Machine-learning estimates for materials that may not exist (not simulated directly).

[ML-r2SCAN meta-GGA] La2Ru3Al (P63/mmc), neutral Al vacancy, Al-rich: formation energy = 2.55 eV
[ML-r2SCAN meta-GGA] Y5Ru2O12 (C2/m), V_O[0] defect, O-rich: formation energy = 3.54 eV
[ML-r²SCAN+rVV10] Li6Ca2SnS6 (R-3), neutral Ca vacancy, Ca-rich: formation energy = 6.03 eV
[ML-r2SCAN meta-GGA] Ba4SrAs4Rh5 (Pm), neutral As vacancy, As-rich: formation energy = 3.57 eV